Machine-learning estimates, not calculations

bixbyite In2O3, C_O-Na_i complex | ML-HSE06 | charge-conserving binding energy for C_O(+2) + Na_i(+1) + 2 e⁻ → C_O–Na_i(+1) 0.01 eV
β-Ga2O3, nearest-neighbour pair of the Ti_Ga substitutional defect and Ti at a site normally held by Ga | estimated HSE06 | pair binding energy at total charge 0 0 eV
polar orthorhombic HfO2, interstitial Ag, q = +2 | surrogate HSE06 | migration energy 1.72 eV
alpha-Al2O3, substitutional scandium on the aluminum sublattice paired with interstitial hydrogen | ML-predicted HSE06 | binding energy of the neutral pair 0.25 eV
rutile GeO2, Mg_Ge substitution beside substitutional Al on the Ge sublattice | ML-predicted HSE06 | energy gain upon Al_Ge(-1) + Mg_Ge(0) → Al_Ge–Mg_Ge(-1) 0.38 eV
wurtzite GaN, Cl_N substitution beside C in place of one Ga atom | estimated HSE06 | pair binding energy for a Fermi level at mid-gap 0.35 eV
3C-SiC, fluorine interstitial paired with interstitial silicon | estimated HSE06 | energy released by the reaction F_i(-1) + Si_i(+2) → F_i–Si_i(+1) 1.77 eV